Estimates, from a fitted model

# ML-estimated band gap [eV]; ML-estimated formation enthalpy [eV/atom]
MnInPO 0.85, -1.1
Ba₂MgSi₃ [No. 70] 0.27, -0.48
Gd₂MgMnO₆ 2.63, -3.2
Sr₀.₃Ca₁.₇FeOsO₆ 1.14, -2.3
Al2Se2.75S0.25 3.18, -1.2
HoCo3(AlO3)4 2.71, -2.7
ZrPN3 3.12, -1.2
KCl₀.₉₈I₀.₀₂O₄ 7.08, -0.72
Ba₂In₀.₅Ga₁.₅Se₅ 2.35, -1.5
RbSiSbSe₄ 1.92, -0.70
Ga4GeSe7 2.48, -0.69
La₀.₁₅YbCe₀.₈₅S₃ 1.44, -2.3
Gd₂S₄O₁₁ 5.21, -2.2
IrSe₁.₈₈Mn₀.₁₂ 0.67, -0.41
Ag₃As₀.₃₇Sb₀.₆₃O₃ 2.29, -0.74
ErAl0.3In2.7S6 1.74, -1.2
Ba₃GaGeBr₅Se₄ 2.45, -1.7
LiCd₇In₅Hg₃Te₁₈ 1.05, -0.43
Ag₃PSe₄ 1.60, -0.17
TmCo₀.₂Cr₀.₈O₃ 2.77, -3.1
Mo0.3Nb0.7Se2F2 1.50, -1.7
Ti₁.₈₁Ge₀.₀₅AgS₄ 0.66, -1.2
Cu₀.₉₅Co₀.₀₅MoO₄ 2.06, -1.6
Cl₁₂DyGa₃ 5.61, -1.7
Eu2Sc1.2As0.8Se5 1.17, -1.7
Na₀.₈K₀.₂AsSe₂ 1.92, -0.61
Cu₀.₁Ag₀.₉InTe₂ [No. 122] 0.96, -0.30
Ca₆Cu₇O₁₃ 1.47, -1.9
NaCaBF₆ 11.00, -3.5
K₂Sr₃S₃O₁₀ 5.69, -2.4
Li₀.₉₂K₀.₀₈CrTe₂ [No. 164] 0.41, -0.70
Eu₂TiMnO₆ 1.76, -3.2